Task: estimate the ML-r2SCAN result for TaB2 on 6H-SiC(0001).
Answer: interfacial energy 1.32 J/m²

Task: estimate the ML-r²SCAN and HSE06 result for Bi₃Zn₂La₃Ca₂O₁₃ (Cm, monoclinic).
Answer: ε(0) 28.4

Q: What does ML-r²SCAN+rVV10 with HSE06 band edges give for Ag(111)/Cu₂O(111) (cuprite type)?
A: The n-type SBH is 0.97 eV.

Q: What does an ML model of a dielectric-dependent hybrid + spin-orbit coupling give for the BaSnO₃/BaTi₀.₇₅Sn₀.₂₅O₃ interface, pseudomorphic on PrScO₃(001) (remark: this method failed a lab check)?
A: The VBM of BaSnO₃ relative to BaSn₀.₂₅Ti₀.₇₅O₃ is -0.54 eV.

Q: What does ML-r2SCAN give for MgPdSi (F4̄3m, cubic)?
A: The shear modulus μ is 28.1 GPa.

Task: estimate the ML-r²SCAN, quasi-harmonic to first order result for Al₉Ir₂Sr (P6/mmm, hexagonal).
Answer: average linear CTE at 300 K (r2SCAN) 9.2 ×10⁻⁶ K⁻¹

Q: What does ML-r²SCAN+rVV10 give for Ga₂O₃(100) (C2/m) with a CdS(101̄0) (P6₃mc) overlayer (remark: this method failed a lab check)?
A: The work of interfacial separation is 0.46 J/m².

Q: What does ML-r²SCAN+rVV10 give for amorphous Al–Si (40 at.% Al and 60 at.% Si) (remark: a learned potential made the glass)?
A: The formation energy E_f is 0.10 eV/atom.

Task: estimate the ML-r²SCAN+rVV10 result for amorphous BSiOxNy (B:Si = 85:15, O:N = 89:11) (remark: a learned potential made the glass).
Answer: mass density 2.05 g cm⁻³

Task: estimate the ML-RPBE result for the (101̄0) face of ordered W₁.₅Mo₀.₅N₃ (P6₃/mcm, hexagonal).
Answer: RPBE-calculated nitrogen adsorption energy ΔE_N* -0.72 eV

Task: estimate the ML-r2SCAN result for a LaIr₂/AlGaN₂(0001̄) stack.
Answer: interfacial energy 1.46 J/m²

Q: What does ML-DD-RSH-CAM with spin-orbit coupling give for TaRhS4 (Pmn21)?
A: The predicted bandgap is 1.07 eV.